TaAg14Sn [P4/mmm] by ML-r2SCAN → intraband plasma frequency 4.5 eV